Compound & Space group & Functional & Estimated energy gap [eV] \\
\hline
Ti₂Nb₂O₉ & Pmmn, orthorhombic & ML-DFT-HSE06 & 3.8 \\